Estimated by a model fitted to DFT

With ML-r2SCAN+rVV10, we obtain for Pm-3m MgAg(110) grown on P-4m2 Si3Ge(112) [diamond structure (110)] (remark: this method failed a lab check: work of separation) a work of separation of 2.12 J/m².

Calculations on Fd-3m ZrW2(110) grown on Fd-3m PrPt2(100) with ML-r2SCAN+rVV10 yield a work of separation of 4.44 J/m².

With ML-r2SCAN+rVV10, we obtain for Im-3m K(110) grown on P6/mmm HfB2(10-11) a work of separation of 1.03 J/m².

With ML-r2SCAN+rVV10, we obtain for Fm-3m HoAs(100) on Pnma NiSi(001) a work of separation of 1.69 J/m².